ML-r2SCAN predicts that the (100) ordered Sr0.5Ca1.5CuInPo3La surface in Fmmm, #69 has a surface energy of 0.4 J/m².
ML-r²SCAN+rVV10 gives the (100) ordered Sn0.25Si0.75C surface in I-42m, #121 a surface energy of 2.9 J/m².
ML-r²SCAN+rVV10 predicts that the (221) surface of Li3In3Al5 in P-43m has a surface energy of 0.8 J/m².
ML-PBEsol gives the (100) YSc2SnB surface in P4/mmm, #123 a surface energy of 1.4 J/m².
ML-r²SCAN+rVV10 gives the (10-11) uranium nitride surface in R-3m, #166 a surface energy of 2.3 J/m².
ML-r2SCAN predicts that the (10-2) Pb3NbO6 surface in P21/c, #14 has a surface energy of 0.5 J/m².
ML-r²SCAN+rVV10 predicts that the (110) In3SbAsP surface in Cm, #8 has a surface energy of 0.7 J/m².
ML-r2SCAN gives the (11-2) Na5SrTaP4 surface in Cc, #9 a surface energy of 0.5 J/m².
ML-r2SCAN gives the (110) ScPd3 surface in Cmcm, #63 a surface energy of 1.7 J/m².
ML-r²SCAN+rVV10 predicts that the (10-11) MgZn2-type DyTc2 surface has a surface energy of 2.3 J/m².
ML-r2SCAN predicts that the (01-12) MgHf2Rb9 surface in R-3m, #166 has a surface energy of 0.1 J/m².
ML-r2SCAN predicts that the (331) surface of CsTiN2 in Fd-3m has a surface energy of 0.7 J/m².